compound  theory  remark  work of interfacial separation [J/m2]
Nb4O5(201)/TiAl(101) interface  ML-r²SCAN+rVV10  this method failed a lab check  2.88
Ti3SiC2(0001)/WSe2(0001) interface  ML-r²SCAN+rVV10  this method failed a lab check  1.72
HfS2(0001)/hexagonal CdS(10-10) interface  ML-r²SCAN+rVV10  this method failed a lab check  0.26
P63/mmc MoS2(0001) on Im-3m Mo(110), fit 3  ML-r²SCAN+rVV10  this method failed a lab check  1.62
GdScO3(100)/tetragonal HfO2(101) interface, fit 2  ML-r²SCAN+rVV10  this method failed a lab check  2.30
LiI(100)/Ba2ZnO3(001) interface  ML-r²SCAN+rVV10  this method failed a lab check  0.73
NaTmS2(10-14)/hexagonal BN(0001) interface  ML-r²SCAN+rVV10  this method failed a lab check  0.33
LaNi2(110)/Sn(101) interface  ML-r²SCAN+rVV10  this method failed a lab check  2.41
Pm-3m RbMnF3(100) on F-43m InP(100)  ML-r²SCAN+rVV10  this method failed a lab check  0.85
Mg(0001)/PtSn(10-10) interface  ML-r²SCAN+rVV10  this method failed a lab check  1.68
Ag2O(100)/CoSi2(111) interface, fit 2  ML-r²SCAN+rVV10  this method failed a lab check  3.25
SmSF(001)/BaSnO3(110) interface, fit 3  ML-r²SCAN+rVV10  this method failed a lab check  1.27
CaS(100)/KO(010) interface  ML-r²SCAN+rVV10  this method failed a lab check  0.44
R-3m PdCoO2(01-12) on Cmcm YGe(001), fit 3  ML-r²SCAN+rVV10  this method failed a lab check  2.30
P3221 SiO2(10-10) on Pnma YBO3(100)  ML-r²SCAN+rVV10  this method failed a lab check  2.74
IrO2(100)/Ar(100) interface  ML-r²SCAN+rVV10  this method failed a lab check  0.20